Rough figures, taken from calculations and perturbed at random

Crystal & Space group & System & Method & Remark & Result \\
\hline
SiGe, ordered as zinc blende (the real alloy is random) & - & As_Si-P_Ge pair & approximate HSE06 & As_Si–P_Ge(+2) can rearrange into a lower defect; As_Si–P_Ge can rearrange into a lower defect & distance of the +2/+1 level below the conduction band 1.25 eV \\
TiO2 & - & mobile interstitial As with charge +5, rutile & approximate r2SCAN & The test that the top is a first-order saddle didn't settle & migration barrier (along [0 0 1]) 0.49 eV \\
ZnO & P63mc & Ni(Zn) diffusing via V(Zn) in the -2 charge state, wurtzite, unpaired electrons: 2 & approximate r2SCAN & - & hopping barrier for long-range diffusion (within the (0 0 1) plane) 0.66 eV \\
SiO2 & P3221 & interstitial Hf atoms carrying total charge +2, α-quartz & approximate r2SCAN & The lowest form's or the saddle's largest moves, in the smaller cell and then in HSE06, add up to over 0.8 Å, so HSE06's value is less sure; At the highest saddle the closed shell isn't the lowest electronic state & hopping barrier for long-range diffusion (along [0 0 1]) 1.06 eV \\
m-HfO2 & - & interstitial Cu & approximate HSE06 & - & CBM-referenced depth of ε(+2/+1) 2.52 eV \\
wurtzite AlN & - & O_N-O_N complex & approximate HSE06 & - & pair binding energy (O_N(-1) + O_N(+1) → O_N–O_N(0)) 1.74 eV \\
InGaZnO4 & P2/m & nearest-neighbour configuration of W occupying one In site and the N-on-O substitution, an ordered alloy & approximate HSE06 & N_O–W_In(+5) is lower with its parts further apart; the host may rearrange around N_O–W_In(+5); N_O–W_In(+5) may not be converged & transition level below conduction band (+5/+2) 2.83 eV \\
α-Al2O3 & - & N_O-Zr_Al pair & approximate HSE06 & - & binding energy with the Fermi level at mid-gap 0.68 eV \\
La2O3 & - & Zn_i with charge +2, hexagonal & approximate r2SCAN & The lowest form's or the saddle's largest moves, in the smaller cell and then in HSE06, add up to over 0.8 Å, so HSE06's value is less sure & activation energy for migration (within the (0 0 1) plane) 0.49 eV \\
β-Si3N4 & - & nearest-neighbour pair of a single Ti atom replacing Si and a vacancy left by a missing Si atom & approximate HSE06 & Ti_Si–v_Si(-4) may not be converged; Ti_Si–v_Si can rearrange into a lower defect; v_Si(-4) may not be converged; v_Si can rearrange into a lower defect & binding energy of the -4 complex 1.51 eV \\
diamond-cubic Ge & - & C_Ge-O_i pair & approximate HSE06 & - & binding energy with pair and constituents neutral 1.13 eV \\
cubic In2O3 & - & F atom at an interstitial site beside a Si_In substitution & approximate HSE06 & the host may rearrange around Si_In–F_i(+1); Si_In–F_i can rearrange into a lower defect; F_i(+1) can rearrange into a lower defect; F_i can rearrange into a lower defect & complex binding energy with E_F at the host's own trapped hole's level 1.46 eV \\
TaN & P-6m2 & In_Ta bound to a nearest-neighbour Ta vacancy, WC-type & approximate r2SCAN & - & migration barrier (within the (0 0 1) plane) 3.97 eV \\
MgO & - & +4 state of Zr on interstitial sites, rock-salt & approximate HSE06 & 1 of the search's elastic bands or relaxations gave no result, which could hide a lower path; r2SCAN's barrier changed by -0.43 eV from the smaller supercell to the larger, so it may not be converged in the cell's size & kinetic barrier to long-range diffusion (in all three dimensions) 3.94 eV \\
quartz-type GeO2 & - & N_O-Si_Ge complex & approximate HSE06 & the host may rearrange around N_O–Si_Ge(+2); the host may rearrange around N_O(+2) & binding energy (attraction positive) for N_O(+2) + Si_Ge(0) → N_O–Si_Ge(+2) -0.01 eV \\
Cu2O & Pn-3m & N on O's site next to N on O's site & approximate HSE06 & - & energy of the 0/-1 transition above the valence band top 0.25 eV \\
HfZrO4 & Pc & complex of interstitial O and interstitial O, an ordered alloy & approximate HSE06 & O_i–O_i(-4) may not be converged & defect-pair binding energy for O_i(-2) + O_i(-2) → O_i–O_i(-4) 0.67 eV \\
AlAs & F-43m & P migration by the interstitial mechanism, zinc-blende, charge +1 & approximate HSE06 & - & migration barrier (in all three dimensions) 0.95 eV \\
GaAs & - & vacancy-mediated N_As (V_As partner) [+1], zinc-blende & approximate r2SCAN & - & hopping barrier for long-range diffusion (in all three dimensions) 2.6 eV \\
wurtzite GaN & - & complex of C substituting for Ga and a F atom at an interstitial site & approximate HSE06 & C_Ga–F_i(+2) can rearrange into a lower defect; C_Ga–F_i can rearrange into a lower defect; F_i can rearrange into a lower defect & pair binding energy at total charge +2 1.6 eV \\
4H-SiC & P63mc & nearest-neighbor pair of P replacing a Si atom and C on the Si site & approximate HSE06 & - & reaction energy gain for C_Si(0) + P_Si(+1) + 2 e⁻ → C_Si–P_Si(-1) 0.51 eV \\
ZnS & F-43m & O migration by the interstitial mechanism, zinc-blende, charge -2 & approximate HSE06 & - & migration barrier (in all three dimensions) 1.82 eV \\
fluorite CaF2 & - & La_Ca-V_Ca pair & approximate HSE06 & - & 0/-1 transition level relative to the CBM (downward) 8.27 eV \\
rhombohedral LaAlO3 & - & complex of the F_O substitutional defect and N on the O sublattice at nearest-neighbour separation & approximate HSE06 & - & +5/+4 charge-state transition energy above the VBM 0.64 eV \\